A fitted model's guesses (not first-principles results):

ML-r²SCAN+rVV10 run on Ag(111) on NbB(010) (CrB structure) (remark: this method failed a lab check) finished: work of interfacial separation per unit area = 2.79 J m-2
ML-r²SCAN run on Sb3Be on amorphous ZrO2 (remark: a learned potential made the glass; this method failed a lab check) finished: effective work function (EWF) = 4.03 eV
ML-r²SCAN run on IrSc on amorphous HfO2 with 4.5 O/nm² between them (remark: a learned potential made the glass; this method failed a lab check) finished: effective work function (EWF) = 3.92 eV
ML-r²SCAN run on non-crystalline FeCrN (atomic ratio Fe:Cr:N = 75:13:12) (remark: a learned potential made the glass) finished: gravimetric density = 7.30 g/cm³